Estimated by a model fitted to DFT

At the ML-hybrid DFT (HSE06) level, an iodine–potassium defect pair (I_O–K_i) in ferroelectric orthorhombic HfO2 shows a binding energy Eb (I_O′ + K_i′′ → (I_O-K_i)′′′, isolated defects minus complex) of 0.56 eV.

According to ML-predicted hybrid DFT (HSE06), an indium–oxygen defect pair (In_Ge–O_i) in argutite (GeO2) has a binding energy Eb (In_Ge′ + O_i^{•} → (In_Ge-O_i)^{×}, isolated defects minus complex) of 0.67 eV.

According to surrogate hybrid DFT (HSE06), a titanium–titanium defect pair (Ti_In–Ti_In) in c-In2O3 has a binding energy Eb (Fermi level at the conduction band minimum, isolated defects minus complex) of -0.25 eV.

According to ML-hybrid DFT (HSE06), a zinc–carbon defect pair (Zn_Al–C_i) in AlN has a binding energy Eb (Zn_Al′ + C_i^{••••} → (Zn_Al-C_i)^{•••}, isolated defects minus complex) of 3.31 eV.

According to estimated hybrid DFT (HSE06), a germanium–chlorine defect pair (Ge_Si–Cl_i) in Si has a binding energy Eb (Fermi level at the valence band maximum, isolated defects minus complex) of -0.05 eV.

According to ML-predicted hybrid DFT (HSE06), a germanium–vacancy defect pair (Ge_Mg–v_O) in MgO has a binding energy Eb (Ge_Mg′′ + v_O^{×} → (Ge_Mg-v_O)′′, isolated defects minus complex) of 2.05 eV.

At the ML-predicted hybrid DFT (HSE06) level, a fluorine–nickel defect pair (F_As–Ni_i) in GaAs shows a binding energy Eb (neutral defects, isolated defects minus complex) of 0.79 eV.

At the estimated hybrid DFT (HSE06) level, a selenium–silicon defect pair (Se_O–Si_Zr) in m-ZrO2 shows a binding energy Eb (Se_O^{••••} + Si_Zr^{×} → (Se_O-Si_Zr)^{••••}, isolated defects minus complex) of 2.13 eV.

At the surrogate hybrid DFT (HSE06) level, a beryllium–tungsten defect pair (Be_Ga–W_In) in InGaZnO4 (P2/m) (ordered arrangement of the alloy atoms) shows a binding energy Eb (neutral defects, isolated defects minus complex) of 2.54 eV.

At the ML-predicted hybrid DFT (HSE06) level, an indium–nitrogen defect pair (In_Zn–N_i) in ZnO shows a binding energy Eb (Fermi level at the conduction band minimum, isolated defects minus complex) of 0.79 eV.

According to estimated hybrid DFT (HSE06), a scandium–zinc defect pair (Sc_Ga–Zn_Ga) in monoclinic Ga2O3 has a binding energy Eb (Sc_Ga^{×} + Zn_Ga′ → (Sc_Ga-Zn_Ga)′, isolated defects minus complex) of 0.06 eV.

According to surrogate hybrid DFT (HSE06), N on O's site next to W on Al's site in theta-Al2O3 (C2/m) has a binding energy Eb (Fermi level at the valence band maximum, isolated defects minus complex) of -1.79 eV.